crystal & theory & remark & electron barrier [eV] \\
\hline
fcc Pt(111)/tetragonal FeF$_{2}$(101) Schottky contact & ML-r2SCAN+rVV10 with HSE06 band edges & this method failed a lab check & 2.44 \\
cubic TiN(100)/cubic MgAl$_{2}$O$_{4}$(100) Schottky contact, lattice match 2 & ML-r2SCAN+rVV10 with HSE06 band edges & this method failed a lab check & 2.60 \\
hexagonal Ti(0001)/rhombohedral RbSmO$_{2}$(10-14) Schottky contact & ML-r2SCAN+rVV10 with HSE06 band edges & this method failed a lab check; 4f levels left out & 0.57 \\
Co2MnSn(100) contact to Tl2PtCl6(100), lattice match 3 & ML-r2SCAN+rVV10 with HSE06 band edges & this method failed a lab check & 0.52 \\
C2/m Nb2Se(001) on R-3m Al4C3(0001) & ML-r2SCAN+rVV10 with HSE06 band edges & this method failed a lab check & 0.86 \\
rock-salt ErAs(100)/TiO$_{2}$(112) (I4$_{1}$/amd) Schottky contact & ML-r2SCAN+rVV10 with HSE06 band edges & this method failed a lab check; 4f levels left out & 0.21 \\
trigonal ZrTe$_{2}$(0001)/cubic ZnS(100) Schottky contact & ML-r2SCAN+rVV10 with HSE06 band edges & this method failed a lab check & 2.77 \\
cubic TiC(100)/chalcopyrite ZnSnSb$_{2}$(100) Schottky contact & ML-r2SCAN+rVV10 with HSE06 band edges & this method failed a lab check & 0.37 \\
bcc Ta(110)/tetragonal MgF$_{2}$(100) Schottky contact, lattice match 4 & ML-r2SCAN+rVV10 with HSE06 band edges & this method failed a lab check & 2.60 \\
Pm-3m RuAl(110) on Fd-3m Lu2Sn2O7(110) & ML-r2SCAN+rVV10 with HSE06 band edges & this method failed a lab check & 1.18 \\
P42/mnm RuO2(101) on P63/mmc LaSeF(10-12), fit 2 & ML-r2SCAN+rVV10 with HSE06 band edges & this method failed a lab check & 1.32 \\
fcc Pd(100)/rhombohedral Sb$_{2}$Te$_{2}$Se(0001) Schottky contact & ML-r2SCAN+rVV10 with HSE06 band edges & this method failed a lab check & -0.05 \\
cubic RuAl(100)/olivine-type Ca$_{2}$GeO$_{4}$(010) Schottky contact & ML-r2SCAN+rVV10 with HSE06 band edges & this method failed a lab check & 1.33 \\
trigonal Sc$_{2}$C(0001)/SiC(110) (F-43m) Schottky contact & ML-r2SCAN+rVV10 with HSE06 band edges & this method failed a lab check & 0.66 \\
cubic NiAl(110)/orthorhombic BaGeO$_{3}$(001) Schottky contact & ML-r2SCAN+rVV10 with HSE06 band edges & this method failed a lab check & 0.71 \\
fcc Ag(110)/cuprite Cu$_{2}$O(111) Schottky contact & ML-r2SCAN+rVV10 with HSE06 band edges & this method failed a lab check & 0.90 \\
Pm-3m ScAl3(100) on P-4m2 AlInAs2(112) [zincblende (110)] & ML-r2SCAN+rVV10 with HSE06 band edges & this method failed a lab check & 0.53 \\
hexagonal Hf(0001)/TiO$_{2}$(101) (P4$_{2}$/mnm) Schottky contact & ML-r2SCAN+rVV10 with HSE06 band edges & this method failed a lab check & 0.41 \\
Fd-3m SrPd2(100) on Fm-3m TbN(100) & ML-r2SCAN+rVV10 with HSE06 band edges & this method failed a lab check; 4f levels left out & -0.15 \\
body-centered tetragonal In(101)/trigonal BaMg$_{2}$Bi$_{2}$(0001) Schottky contact & ML-r2SCAN+rVV10 with HSE06 band edges & this method failed a lab check & 0.53 \\
C2/m NbAs2(001) on Pca21 HfO2(110), fit 3 & ML-r2SCAN+rVV10 with HSE06 band edges & this method failed a lab check & 1.82 \\
hexagonal WN(10-10)/rhombohedral Tl$_{2}$O(0001) Schottky contact, lattice match 2 & ML-r2SCAN+rVV10 with HSE06 band edges & this method failed a lab check & 0.37 \\
Im-3m Ta(110) on R3m InGaZnO4(11-20) & ML-r2SCAN+rVV10 with HSE06 band edges & this method failed a lab check & -0.21 \\
Fm-3m ScSe(100) on R-3c TeO3(12-32) & ML-r2SCAN+rVV10 with HSE06 band edges & this method failed a lab check & -0.28 \\
α2-Ti$_{3}$Al(0001)/cubic GaP(110) Schottky contact & ML-r2SCAN+rVV10 with HSE06 band edges & this method failed a lab check & 1.00 \\
trigonal Ti$_{6}$O(10-10)/rock-salt TbN(100) Schottky contact, lattice match 2 & ML-r2SCAN+rVV10 with HSE06 band edges & this method failed a lab check; 4f levels left out & -0.36 \\
monoclinic Sr$_{2}$Ru$_{3}$O$_{10}$(100)/cubic Li$_{2}$Te(111) Schottky contact & ML-r2SCAN+rVV10 with HSE06 band edges & this method failed a lab check & 2.51 \\
tetragonal TiAlN$_{2}$(001) [rock salt (100)]/proustite Ag$_{3}$AsS$_{3}$(11-20) Schottky contact & ML-r2SCAN+rVV10 with HSE06 band edges & this method failed a lab check & 0.64 \\
fcc Pt(111)/orthorhombic SrCO$_{3}$(100) Schottky contact & ML-r2SCAN+rVV10 with HSE06 band edges & this method failed a lab check & 3.84 \\
P63/mmc Zr3Al3C5(0001) on P63/mmc AgCoO2(10-10) & ML-r2SCAN+rVV10 with HSE06 band edges & this method failed a lab check & 1.23 \\
tetragonal MnAl(001)/monoclinic Nb$_{2}$O$_{5}$(100) Schottky contact, lattice match 2 & ML-r2SCAN+rVV10 with HSE06 band edges & this method failed a lab check & 0.30 \\
Pm-3m FeCo(110) on Fm-3m SrO(100) & ML-r2SCAN+rVV10 with HSE06 band edges & this method failed a lab check & 1.91 \\